Output of a DFT surrogate for real and hypothetical materials (not first-principles results).

When non-crystalline Sb–Te–Se (23 at.% Sb, 39 at.% Te and 38 at.% Se) is calculated with ML-r²SCAN+rVV10 (remark: a learned potential made the glass), the formation energy per atom is -0.03 eV atom⁻¹.
When amorphous As15Bi38S47 is calculated with ML-r²SCAN+rVV10 (remark: a learned potential made the glass), the formation energy per atom is -0.19 eV atom⁻¹.
When a-Fe–Co–Si–B (52 at.% Fe, 21 at.% Co, 13 at.% Si and 14 at.% B) is calculated with ML-DFT (r2SCAN) (remark: a learned potential made the glass), the formation energy per atom is -0.05 eV atom⁻¹.
We ran ML-r²SCAN+rVV10 on non-crystalline Si-B-Ca-O-N (cation ratio Si:B:Ca = 53:27:20, N/(N+O) = 0.27) (remark: a learned potential made the glass) and found that its formation energy per atom is -2.42 eV atom⁻¹.
We ran ML-r²SCAN+rVV10 on non-crystalline Al–Si (54 at.% Al and 46 at.% Si, 2.271 g/cm3) (remark: a learned potential made the glass) and found that its formation energy per atom is 0.19 eV atom⁻¹.
When non-crystalline InHfSiOx (In:Hf:Si = 58:23:19) is calculated with ML-r²SCAN+rVV10 (remark: a learned potential made the glass), the formation energy per atom is -2.51 eV atom⁻¹.
We ran ML-r²SCAN+rVV10 on non-crystalline TaLaYOx (Ta:La:Y = 59:22:19) (remark: a learned potential made the glass) and found that its formation energy per atom is -3.38 eV atom⁻¹.
We ran ML-r²SCAN+rVV10 on non-crystalline hafnium silicon titanium oxide (Si/(Hf+Si+Ti) = 0.32, Ti/(Hf+Si+Ti) = 0.26) (remark: a learned potential made the glass) and found that its formation energy per atom is -3.35 eV atom⁻¹.